Formula & Symmetry & System & Theory & Remark & Result \\
\hline
Hf8Ni21 & C2221 & - & ML-DFT (r2SCAN) & - & plasma frequency 2.00 eV \\
WSi$_{2}$/O-terminated diamond(111) interface & - & - & ML-DFT (r2SCAN) & - & interface energy -4.18 J/m² \\
SrWO$_{4}$(001) on a rhombohedral Al$_{2}$O$_{3}$(0001) substrate & - & - & ML-r2SCAN+rVV10 & this method failed a lab check & work of separation 1.28 J/m² \\
glassy Hf–B–La–O (28.8 at.% Hf, 4.1 at.% B, 1.4 at.% La and 65.8 at.% O) & - & - & ML-r2SCAN+rVV10 & a learned potential made the glass & Young's modulus 138 GPa \\
La5Mo2O12 & C2 & - & ML-r2SCAN+U & - & hole mass 13.0 m_e \\
CaCN$_{2}$(01$\bar{1}$2) on a La$_{4}$Ti$_{3}$O$_{12}$(10$\bar{1}$4) substrate & - & - & ML-r2SCAN+rVV10 & this method failed a lab check & work of separation 1.10 J/m² \\
rhombohedral Cu$_{3}$DyS$_{3}$ & R$\bar{3}$ & temperature: 300 & ML-r2SCAN+D4 & - & mean lattice thermal conductivity with one isotope of each element at 300 K by the Boltzmann equation in r2SCAN 1.30 W/(m K) \\
monoclinic Cu$_{2}$Sc$_{6}$SiS$_{12}$ & Cm & - & ML-r2SCAN+rVV10 & - & energy of formation -1.70 eV/atom \\